Surrogate-model predictions

Calculations on TiTe2(0001) (P-3m1)/BP(111)B (F-43m) with ML-predicted r²SCAN+rVV10 (remark: this method failed a lab check: work of separation) yield a W_sep of 0.38 J/m².
Calculations on MoB2(10-14) (R-3m)/Ti2GaC(0001) (P6_3/mmc) with ML-predicted r²SCAN+rVV10 yield a W_sep of 4.93 J/m².
With ML-predicted r²SCAN+rVV10, we obtain for Rh(001) in contact with MoSi2(001) (remark: this method has passed no lab check, and failed one on pairs that react) a W_sep of 5.53 J/m².
Calculations on TmAu(110) (Pm-3m)/CdS(110) (F-43m) with ML-predicted r²SCAN+rVV10 (remark: this method failed a lab check: work of separation) yield a W_sep of 1.62 J/m².
Calculations on ScRh3(110) (Pm-3m)/TlBr(110) (Pm-3m) with ML-predicted r²SCAN+rVV10 (remark: this method failed a lab check: work of separation) yield a W_sep of 1.65 J/m².
Calculations on NbSe2(0001) (P6_3/mmc)/TiW(111) (Fd-3m) [bcc (111)] with ML-predicted r²SCAN+rVV10 yield a W_sep of 2.87 J/m².
With ML-predicted r²SCAN+rVV10, we obtain for ZrSi2(010) (Cmcm)/GeTe(100) (Fm-3m) (remark: this method failed a lab check: work of separation) a W_sep of 1.93 J/m².
Calculations on HfTe2(0001) (P-3m1)/TiO2(101) (P4_2/mnm) with ML-predicted r²SCAN+rVV10 (remark: this method failed a lab check: work of separation) yield a W_sep of 0.3 J/m².